Output of a DFT surrogate for real and hypothetical materials (not calculations).

With ML-r2SCAN, we obtain for hexagonal EuSn<sub>5</sub> (space group No. 191) an ω<sub>p</sub> of 5.6 eV.